Estimates, from a fitted model

compound | ML-estimated longitudinal wave velocity [km/s]
Bi₂CS = 2.7
CoLuSb = 4.2
GaV₂C = 7.1
Bi₁.₂₅Sb₀.₇₅Te₁.₆₇Se₁.₃₃ = 3.0
LiIn5O8 = 5.7
Ti₂.₃Zr₀.₇FeCN (P6₃/mmc, #194) = 7.7
LuNi₀.₉₇Co₀.₀₃Sb = 4.5
KCl₀.₉₂Br₀.₀₈ = 3.8
ordered Cs₀.₄K₀.₆H = 3.2
Co₀.₂Na₁.₈SiAs₂ = 4.0
CaMg₀.₄Hf₀.₆C₂O₆ (R-3, #148) = 6.3
Be₂SiH₂O₅ = 7.9
Br₃OAs = 2.2
C₆Mn₂Sm₃ = 5.8